amorphous Hf0.9Ga0.1O1.95 on GaN by ML-r²SCAN with hybrid band edges (remark: a learned potential made the glass; this method failed a lab check) → conduction-edge offset (barrier for electrons) 1.8 eV
interface between Sc0.8Zn0.2O1.4 and MoSe2 monolayer by ML-r²SCAN with hybrid band edges (remark: a learned potential made the glass; this method failed a lab check) → conduction-edge offset (barrier for electrons) 2.3 eV
amorphous Si0.6Ca0.4O1.6 on SiGe by ML-r²SCAN with hybrid band edges (remark: a learned potential made the glass; this method failed a lab check) → conduction-edge offset (barrier for electrons) 2.9 eV
interface between HfN0.19O1.71 and Si by ML-r²SCAN with hybrid band edges (remark: a learned potential made the glass; this method failed a lab check) → conduction-edge offset (barrier for electrons) 1.4 eV
interface between Hf0.8La0.2O1.38N0.35 and InAlAs2 by ML-r²SCAN with hybrid band edges (remark: a learned potential made the glass; this method failed a lab check) → conduction-edge offset (barrier for electrons) 1.5 eV
interface between Si0.9Y0.1O1.95 and InAlAs2 by ML-r²SCAN with hybrid band edges (remark: a learned potential made the glass; this method failed a lab check) → conduction-edge offset (barrier for electrons) 3.2 eV
interface between Nd0.6Si0.4O1.7 and InGaAs2 by ML-r²SCAN with hybrid band edges (remark: a learned potential made the glass; this method failed a lab check; 4f levels left out) → conduction-edge offset (barrier for electrons) 3.3 eV
interface between Mg0.7Y0.3O1.15 and GaN by ML-r²SCAN with hybrid band edges (remark: a learned potential made the glass; this method failed a lab check) → conduction-edge offset (barrier for electrons) 1.1 eV
interface between Ti0.9Sr0.1O1.9 and MoTe2 monolayer by ML-r²SCAN with hybrid band edges (remark: a learned potential made the glass; this method failed a lab check) → conduction-edge offset (barrier for electrons) 0.2 eV
interface between Ga0.8Hf0.2O1.6 and MoS2 monolayer by ML-r²SCAN with hybrid band edges (remark: a learned potential made the glass; this method failed a lab check) → conduction-edge offset (barrier for electrons) 0.7 eV
amorphous Ca0.9Hf0.1O1.1 on Si by ML-r²SCAN with hybrid band edges (remark: a learned potential made the glass; this method failed a lab check) → conduction-edge offset (barrier for electrons) 1.2 eV
amorphous Al0.8Sc0.2O1.5 on Si by ML-r²SCAN with hybrid band edges (remark: a learned potential made the glass; this method failed a lab check) → conduction-edge offset (barrier for electrons) 1.7 eV
interface between La0.6P0.4O1.9 and WS2 monolayer by ML-r²SCAN with hybrid band edges (remark: a learned potential made the glass; this method failed a lab check) → conduction-edge offset (barrier for electrons) 3.4 eV
interface between Zr0.8La0.2O1.9 and GaN by ML-r²SCAN with hybrid band edges (remark: a learned potential made the glass; this method failed a lab check) → conduction-edge offset (barrier for electrons) 1.5 eV
interface between Zr0.8Sr0.2O1.8 and WSe2 monolayer by ML-r²SCAN with hybrid band edges (remark: a learned potential made the glass; this method failed a lab check) → conduction-edge offset (barrier for electrons) 2.0 eV
interface between Tm0.7Si0.3O1.41N0.16 and GaN by ML-r²SCAN with hybrid band edges (remark: a learned potential made the glass; this method failed a lab check; 4f levels left out) → conduction-edge offset (barrier for electrons) 2.1 eV
interface between Dy0.9B0.1O0.91N0.39 and 4H-SiC by ML-r²SCAN with hybrid band edges (remark: a learned potential made the glass; this method failed a lab check; 4f levels left out) → conduction-edge offset (barrier for electrons) -0.2 eV
interface between Ga2O3 and 3C-SiC by ML-r²SCAN with hybrid band edges (remark: a learned potential made the glass; this method failed a lab check) → conduction-edge offset (barrier for electrons) -0.2 eV
interface between La0.9Hf0.1O1.13N0.28 and 4H-SiC by ML-r²SCAN with hybrid band edges (remark: a learned potential made the glass; this method failed a lab check) → conduction-edge offset (barrier for electrons) -0.1 eV
interface between Pr0.9Hf0.1O1.55 and 4H-SiC by ML-r²SCAN with hybrid band edges (remark: a learned potential made the glass; this method failed a lab check; 4f levels left out) → conduction-edge offset (barrier for electrons) -0.1 eV
interface between Be0.8Ti0.2O1.2 and Ga2AsSb by ML-r²SCAN with hybrid band edges (remark: a learned potential made the glass; this method failed a lab check) → conduction-edge offset (barrier for electrons) 2.1 eV
interface between Al0.7Sr0.3O1.35 and GaN by ML-r²SCAN with hybrid band edges (remark: a learned potential made the glass; this method failed a lab check) → conduction-edge offset (barrier for electrons) 2.3 eV
interface between La0.6Al0.4O1.5 and MoS2 monolayer by ML-r²SCAN with hybrid band edges (remark: a learned potential made the glass; this method failed a lab check) → conduction-edge offset (barrier for electrons) 3.5 eV
amorphous Zn0.6Y0.4O0.73N0.31 on 4H-SiC by ML-r²SCAN with hybrid band edges (remark: a learned potential made the glass; this method failed a lab check) → conduction-edge offset (barrier for electrons) -1.2 eV
interface between Ti0.6Ga0.4O1.8 and 4H-SiC by ML-r²SCAN with hybrid band edges (remark: a learned potential made the glass; this method failed a lab check) → conduction-edge offset (barrier for electrons) -0.1 eV
interface between B0.8Tm0.2O1.5 and MoS2 monolayer by ML-r²SCAN with hybrid band edges (remark: a learned potential made the glass; this method failed a lab check; 4f levels left out) → conduction-edge offset (barrier for electrons) 3.2 eV
interface between Si0.6Mg0.4O1.16N0.29 and GaN by ML-r²SCAN with hybrid band edges (remark: a learned potential made the glass; this method failed a lab check) → conduction-edge offset (barrier for electrons) 2.8 eV
amorphous Y0.8La0.2O1.5 on Ge by ML-r²SCAN with hybrid band edges (remark: a learned potential made the glass; this method failed a lab check) → conduction-edge offset (barrier for electrons) 2.5 eV
interface between Ga0.8B0.2O1.5 and GaN by ML-r²SCAN with hybrid band edges (remark: a learned potential made the glass; this method failed a lab check) → conduction-edge offset (barrier for electrons) 0.9 eV
interface between Ta0.9Y0.1O2.4 and 4H-SiC by ML-r²SCAN with hybrid band edges (remark: a learned potential made the glass; this method failed a lab check) → conduction-edge offset (barrier for electrons) 0.3 eV
amorphous Sr0.6Pr0.4O1.2 on 4H-SiC by ML-r²SCAN with hybrid band edges (remark: a learned potential made the glass; this method failed a lab check; 4f levels left out) → conduction-edge offset (barrier for electrons) -0.5 eV
interface between Si0.7La0.3O1.85 and 4H-SiC by ML-r²SCAN with hybrid band edges (remark: a learned potential made the glass; this method failed a lab check) → conduction-edge offset (barrier for electrons) 2.3 eV